Estimated by a model fitted to DFT

formula & functional & remark & result \\
\hline
CoSi(100)/Bi$_{4}$Se$_{3}$(0001) & surrogate r²SCAN+rVV10 & - & separation work 0.92 J m-2 \\
Mo$_{3}$Si(100)/Cu$_{3}$VSe$_{4}$(100) & surrogate r²SCAN+rVV10 & this method failed a lab check: work of separation & separation work 1.84 J m-2 \\
Ti$_{5}$Si$_{3}$(10$\bar{1}$0)/La$_{2}$BiO$_{2}$(101) & surrogate r²SCAN+rVV10 & - & separation work 2.3 J m-2 \\
Pt$_{2}$Si$_{3}$(0001)/Cr$_{3}$C(010) & surrogate r²SCAN+rVV10 & - & separation work 4.94 J m-2 \\
HgCdTe$_{2}$(112) [zincblende (110)]/Mg$_{2}$Si(110) & surrogate r²SCAN+rVV10 & - & separation work 1.36 J m-2 \\
Ce(111)/CoO-terminated PtCoO$_{2}$(01$\bar{1}$1) interface & surrogate r²SCAN+rVV10 & this method has passed no lab check, and failed one on pairs that react & ideal work of separation (W$_{sep}$) 4.05 J m-2 \\
K(110) on Sc2Si2O7(110) (thortveitite structure) & surrogate r²SCAN+rVV10 & this method failed a lab check: a work of adhesion's change between two substrates & ideal work of separation (W$_{sep}$) 0.51 J m-2 \\
ScSi(010)/Nb$_{3}$B$_{4}$(001) & surrogate r²SCAN+rVV10 & - & separation work 2.95 J m-2 \\
Nb$_{3}$S$_{4}$(11$\bar{2}$0)/InSe(0001) [P$\bar{6}$m2] & surrogate r²SCAN+rVV10 & this method failed a lab check: work of separation & separation work 0.23 J m-2 \\
P-3m1 CaMg2Sb2(0001) on Pnnm InS(010) & surrogate r²SCAN+rVV10 & - & separation work 0.9 J m-2 \\
Na(110)/WO$_{2}$(100) interface & surrogate r²SCAN+rVV10 & this method has passed no lab check, and failed one on pairs that react & ideal work of separation (W$_{sep}$) 1.06 J m-2 \\
P63/mmc Ti2GaN(0001) on R-3m Bi(01-12) & surrogate r²SCAN+rVV10 & - & separation work 3.06 J m-2 \\
Si$_{3}$Ge(112) [diamond structure (110)]/Na$_{2}$PtO$_{2}$(010) & surrogate r²SCAN+rVV10 & - & separation work 1.21 J m-2 \\
TiC(100)/Ca(100) & surrogate r²SCAN+rVV10 & - & separation work 1.69 J m-2 \\
Ta$_{4}$AlC$_{3}$(0001)/TeO$_{3}$(01$\bar{1}$2) & surrogate r²SCAN+rVV10 & this method failed a lab check: work of separation & separation work 8.23 J m-2 \\
P63/mmc Sm(0001) on Pnma NiSi(111) & surrogate r²SCAN+rVV10 & - & separation work 3.43 J m-2 \\
Ti$_{3}$Al(20$\bar{2}$1)/Nb(110) & surrogate r²SCAN+rVV10 & - & separation work 4 J m-2 \\
IrF$_{3}$(10$\bar{1}$4)/SiO$_{2}$(100) [I$\bar{4}$2d] & surrogate r²SCAN+rVV10 & - & separation work 3.41 J m-2 \\
Ti(10$\bar{1}$0)/MgBr$_{2}$(0001) & surrogate r²SCAN+rVV10 & this method failed a lab check: work of separation & separation work 0.34 J m-2 \\
Fm-3m PtIn2(111) on P21 Te2O5(100) & surrogate r²SCAN+rVV10 & this method failed a lab check: work of separation & separation work 1.91 J m-2 \\
Pnma PtSi(011) on Pm-3m MgAg(100) & surrogate r²SCAN+rVV10 & - & separation work 2.1 J m-2 \\
Cmcm YGe3(001) on P-3m1 Ac2O3(0001) & surrogate r²SCAN+rVV10 & this method failed a lab check: work of separation & separation work 1.47 J m-2 \\
ZrN(100)/BeO(11$\bar{2}$0) & surrogate r²SCAN+rVV10 & this method failed a lab check: work of separation & separation work 2.31 J m-2 \\
ThSe(100)/ZnGa$_{2}$O$_{4}$(100) & surrogate r²SCAN+rVV10 & this method failed a lab check: work of separation & separation work 3.02 J m-2 \\